Within ML-r2SCAN+rVV10, non-crystalline Ti–Ta–O (28.4 at.% Ti, 4.2 at.% Ta and 67.4 at.% O) (remark: a learned potential made the glass) is found to have a Young modulus of 119 GPa.
Within ML-r2SCAN+rVV10, non-crystalline Si–P–Zr–O–N (23.4 at.% Si, 8.4 at.% P, 6.5 at.% Zr, 23.4 at.% O and 38.3 at.% N) (remark: a learned potential made the glass) is found to have a Young modulus of 160 GPa.
non-crystalline Te–Al–W–O (15.8 at.% Te, 14.4 at.% Al, 4.1 at.% W and 65.6 at.% O) was studied in ML-r2SCAN+rVV10 (remark: a learned potential made the glass), where its Young modulus equals 62 GPa.
non-crystalline Ge–Ca–O (25.9 at.% Ge, 11.1 at.% Ca and 63 at.% O) was studied in ML-r2SCAN+rVV10 (remark: a learned potential made the glass), where its Young modulus equals 65 GPa.
non-crystalline GaSbTe (atomic ratio Ga:Sb:Te = 55:17:28) was studied in ML-r2SCAN+rVV10 (remark: a learned potential made the glass), where its Young modulus equals 48.1 GPa.
a-TiWSi (atomic ratio Ti:W:Si = 47:46:7) was studied in ML-r²SCAN (remark: a learned potential made the glass; the modulus is about 15% above a fully relaxed glass's), where its Young modulus equals 143 GPa.
non-crystalline SiB0.233C0.698N0.395 (2.613 g/cc) was studied in ML-r2SCAN+rVV10 (remark: a learned potential made the glass), where its Young modulus equals 236 GPa.
a-FeWB (atomic ratio Fe:W:B = 76:5:19) was studied in ML-r²SCAN (remark: a learned potential made the glass; the modulus is about 15% above a fully relaxed glass's), where its Young modulus equals 176 GPa.
non-crystalline La–B–O (26.4 at.% La, 13.6 at.% B and 60 at.% O) was studied in ML-r2SCAN+rVV10 (remark: a learned potential made the glass), where its Young modulus equals 75 GPa.
Within ML-r2SCAN+rVV10, non-crystalline In–Sn–P–O (15.3 at.% In, 12.1 at.% Sn, 7.3 at.% P and 65.3 at.% O) (remark: a learned potential made the glass) is found to have a Young modulus of 97 GPa.
Within ML-r2SCAN+rVV10, amorphous Hf96Si4 oxide (remark: a learned potential made the glass) is found to have a Young modulus of 149 GPa.
Within ML-r²SCAN, amorphous Mo80P16Zr4 (remark: a learned potential made the glass; the modulus is about 15% above a fully relaxed glass's) is found to have a Young modulus of 181 GPa.
Within ML-r²SCAN, a-CuLa (atomic ratio Cu:La = 61:39) (remark: a learned potential made the glass; the modulus is about 15% above a fully relaxed glass's) is found to have a Young modulus of 39.6 GPa.
a-CoTiB (atomic ratio Co:Ti:B = 69:20:11) was studied in ML-r²SCAN (remark: a learned potential made the glass; the modulus is about 15% above a fully relaxed glass's), where its Young modulus equals 158 GPa.
amorphous Ni70Ir30 was studied in ML-r²SCAN (remark: a learned potential made the glass; the modulus is about 15% above a fully relaxed glass's), where its Young modulus equals 149 GPa.
amorphous Cu42Sn29In18Ga11 oxide was studied in ML-r2SCAN+rVV10 (remark: a learned potential made the glass), where its Young modulus equals 105 GPa.
Within ML-r2SCAN+rVV10, amorphous Co56Nb24Hf15Si5 oxide (remark: a learned potential made the glass) is found to have a Young modulus of 98 GPa.
Within ML-r2SCAN+rVV10, non-crystalline Zr–Hf–Mg–Ta–O (16.6 at.% Zr, 10.3 at.% Hf, 4.8 at.% Mg, 2.8 at.% Ta and 65.5 at.% O) (remark: a learned potential made the glass) is found to have a Young modulus of 137 GPa.
Within ML-r2SCAN+rVV10, non-crystalline Ti–Ge–La–Al–O (21.3 at.% Ti, 9.5 at.% Ge, 1.7 at.% La, 1.4 at.% Al and 66.2 at.% O) (remark: a learned potential made the glass) is found to have a Young modulus of 99 GPa.
Within ML-r2SCAN+rVV10, non-crystalline Ge–Si–W–O (12.2 at.% Ge, 10.1 at.% Si, 8.3 at.% W and 69.4 at.% O) (remark: a learned potential made the glass) is found to have a Young modulus of 43.1 GPa.
Within ML-r2SCAN+rVV10, non-crystalline Si–Al–K–O (17.5 at.% Si, 15.5 at.% Al, 5.8 at.% K and 61.2 at.% O) (remark: a learned potential made the glass) is found to have a Young modulus of 64 GPa.
non-crystalline Al–Sc–O (28 at.% Al, 12 at.% Sc and 60 at.% O) was studied in ML-r2SCAN+rVV10 (remark: a learned potential made the glass), where its Young modulus equals 145 GPa.
Within ML-r2SCAN+rVV10, non-crystalline Ta–Si–Zr–Hf–O (10.4 at.% Ta, 9.8 at.% Si, 6.3 at.% Zr, 5.1 at.% Hf and 68.4 at.% O) (remark: a learned potential made the glass) is found to have a Young modulus of 90 GPa.
amorphous Mo60Si36B4 was studied in ML-r²SCAN (remark: a learned potential made the glass; the modulus is about 15% above a fully relaxed glass's), where its Young modulus equals 207 GPa.